Machine-learning estimates, not calculations

* F-43m CdS(110) on R-3m BaNiF6(11-20): ML-predicted r2SCAN+rVV10 work of separation 0.4 J/m²
* P6/mmm YCu5(10-10) on C2/m Ni3Sn4(001): ML-predicted r2SCAN+rVV10 work of separation 2.5 J/m²
* Nb(110) in contact with CaWO₄(112): ML-predicted r2SCAN+rVV10 (remark: this method failed a lab check: a work of adhesion's change between two substrates) work of separation 1.5 J/m²
* SrAg₅(0001) [P6/mmm] on a TlBr(110) [Pm3̄m] substrate: ML-predicted r2SCAN+rVV10 (remark: this method failed a lab check: work of separation) work of separation 0.8 J/m²
* BaTiO₃(010) [Amm2] on a HfS₃(001) [P2₁/m] substrate: ML-predicted r2SCAN+rVV10 work of separation 0.4 J/m²
* W₂C(111) [Pbcn] on a MgPd(100) [Pm3̄m] substrate: ML-predicted r2SCAN+rVV10 work of separation 3.8 J/m²
* RuAl(110) [Pm3̄m] on a VN(100) [Fm3̄m] substrate: ML-predicted r2SCAN+rVV10 work of separation 2.9 J/m²
* CoGe(110) [C2/m] on a W(100) [Im3̄m] substrate: ML-predicted r2SCAN+rVV10 work of separation 5.1 J/m²
* Cr(110) in contact with YSi(010): ML-predicted r2SCAN+rVV10 (remark: this method has passed no lab check, and failed one on pairs that react) work of separation 2.5 J/m²
* Pm-3m YB6(110) on P63/mcm Zr5Si3(10-10): ML-predicted r2SCAN+rVV10 work of separation 4.5 J/m²
* MoO₂(100) [P2₁/c] on a SrHg(111) [Pm3̄m] substrate: ML-predicted r2SCAN+rVV10 work of separation 1.5 J/m²
* Zn(0001) [P6₃/mmc] on an In₂Ge₂O₇(110) [C2/m] substrate: ML-predicted r2SCAN+rVV10 (remark: this method failed a lab check: work of separation) work of separation 0.9 J/m²
* Zr(0001) [P6₃/mmc] on a BaSiF₆(112̄0) [R3̄m] substrate: ML-predicted r2SCAN+rVV10 (remark: this method failed a lab check: work of separation) work of separation 0.8 J/m²
* ZrIr₃(110) [Pm3̄m] on a Nb₂Se₃(101̄) [P2₁/m] substrate: ML-predicted r2SCAN+rVV10 work of separation 2.2 J/m²
* ScPt(110) [Pm3̄m] on a Te₂O₅(001) [P2₁] substrate: ML-predicted r2SCAN+rVV10 (remark: this method failed a lab check: work of separation) work of separation 2.5 J/m²
* TiAl(101) [P4/mmm] on a LaGaO₃(100) [Pnma] substrate: ML-predicted r2SCAN+rVV10 (remark: this method failed a lab check: work of separation) work of separation 2.4 J/m²